Machine-learning estimates, not calculations

| compound | functional | remark | result |
|---|---|---|---|
| hexagonal CaIn$_{2}$P$_{2}$ (0001) on a cubic SrCl$_{2}$ (110) substrate | surrogate r2SCAN+rVV10 | - | separation work 0.61 J m-2 |
| tetragonal Hf$_{3}$Si$_{2}$ (110) on a hexagonal Sm (0001) substrate | surrogate r2SCAN+rVV10 | - | separation work 3.16 J m-2 |
| trigonal IrGe$_{4}$ (10$\bar{1}$0) on an orthorhombic Ba$_{3}$P$_{4}$ (010) substrate | surrogate r2SCAN+rVV10 | this method failed a lab check: work of separation | separation work 1.39 J m-2 |
| hexagonal Pd$_{2}$Si (10$\bar{1}$0) on a cubic HoTl (110) substrate | surrogate r2SCAN+rVV10 | - | separation work 2.72 J m-2 |
| TiN (001)/Ni$_{2}$B (112) interface | surrogate r2SCAN+rVV10 | this method has passed no lab check, and failed one on pairs that react | ideal work of separation (W$_{sep}$) 2.44 J m-2 |
| marcasite-type CuSe$_{2}$ (101) on a tetragonal W$_{2}$B (001) substrate | surrogate r2SCAN+rVV10 | - | separation work 4.12 J m-2 |
| orthorhombic HfGeTe$_{4}$ (010) on a cubic SrF$_{2}$ (110) substrate | surrogate r2SCAN+rVV10 | - | separation work 0.21 J m-2 |
| Ir (001)/NaTaO$_{3}$ (120) interface | surrogate r2SCAN+rVV10 | this method failed a lab check: a work of adhesion's change between two substrates | ideal work of separation (W$_{sep}$) 1.34 J m-2 |
| tetragonal Nb$_{5}$Si$_{3}$ (101) on an α-CdP$_{2}$ (100) substrate | surrogate r2SCAN+rVV10 | this method failed a lab check: work of separation | separation work 2.19 J m-2 |
| monoclinic CuAl (11$\bar{2}$) on a tetragonal NbAs (001) substrate | surrogate r2SCAN+rVV10 | - | separation work 3.64 J m-2 |
| B2 ErMg (111) on an orthorhombic Sr$_{2}$Ge (100) substrate | surrogate r2SCAN+rVV10 | this method failed a lab check: work of separation | separation work 1.4 J m-2 |
| face-centered cubic Ni (111) on a cubic HfC (100) substrate | surrogate r2SCAN+rVV10 | - | separation work 2.83 J m-2 |
| fcc Au (110) on an orthorhombic BaAg$_{2}$ (121) substrate | surrogate r2SCAN+rVV10 | - | separation work 2.08 J m-2 |
| cubic CoGa (110) on a fcc Au (111) substrate | surrogate r2SCAN+rVV10 | - | separation work 2.6 J m-2 |
| Im-3m Li(111) on Fm-3m ThP(100) | surrogate r2SCAN+rVV10 | - | separation work 1.12 J m-2 |
| cubic BN (110) on a tetragonal PdS (101) substrate | surrogate r2SCAN+rVV10 | - | separation work 0.98 J m-2 |
| Cmcm TaB(111) on Fm-3m TaC(100) | surrogate r2SCAN+rVV10 | - | separation work 3.06 J m-2 |
| Fd-3m LiGa(100) on Im-3m Cs(100) | surrogate r2SCAN+rVV10 | - | separation work 0.54 J m-2 |
| P63/mmc Ti(0001) on Im-3m Li(110) | surrogate r2SCAN+rVV10 | - | separation work 1.99 J m-2 |
| P4/mmm BaNb4O6(001) on I-42m Cu2CdGeTe4(110) | surrogate r2SCAN+rVV10 | this method failed a lab check: work of separation | separation work 0.74 J m-2 |
| Pnma PdSi(101) on P63/mmc Er(10-10) | surrogate r2SCAN+rVV10 | - | separation work 3.46 J m-2 |
| NaCl-type NdTe (100) on a hexagonal LaZn$_{5}$ (0001) substrate | surrogate r2SCAN+rVV10 | - | separation work 1.46 J m-2 |
| cubic YPd$_{3}$ (110) on a hexagonal Be (10$\bar{1}$0) substrate | surrogate r2SCAN+rVV10 | - | separation work 3.65 J m-2 |
| Cmmm Ta5B6(010) on P6/mmm HfB2(0001) | surrogate r2SCAN+rVV10 | - | separation work 6.29 J m-2 |
| P-3m1 CaMg2Bi2(0001) on P21/m Bi2In4S9(100) | surrogate r2SCAN+rVV10 | - | separation work 0.51 J m-2 |
| hexagonal Pt$_{2}$Ge (11$\bar{2}$1) on a trigonal GeO$_{2}$ (10$\bar{1}$0) substrate | surrogate r2SCAN+rVV10 | this method failed a lab check: work of separation | separation work 2.16 J m-2 |
| TiSi$_{2}$ (010) (Fddd) on an orthorhombic SrNbO$_{3}$ (010) substrate | surrogate r2SCAN+rVV10 | - | separation work 1.86 J m-2 |
| MoSi2-type OsAl$_{2}$ (001) on a cubic CuI (100) substrate | surrogate r2SCAN+rVV10 | - | separation work 1.18 J m-2 |
| trigonal Ta$_{2}$C (10$\bar{1}$0) on a rock-salt CdO (100) substrate | surrogate r2SCAN+rVV10 | this method failed a lab check: work of separation | separation work 3.41 J m-2 |
| cubic LaZn (100) on a cubic BN (100) substrate | surrogate r2SCAN+rVV10 | this method failed a lab check: work of separation | separation work 3.77 J m-2 |
| kagome CoSn (10$\bar{1}$0) on a fcc Cu (110) substrate | surrogate r2SCAN+rVV10 | - | separation work 2.64 J m-2 |
| L12 ThRh$_{3}$ (100) on a L12 ScRh$_{3}$ (111) substrate | surrogate r2SCAN+rVV10 | - | separation work 4.24 J m-2 |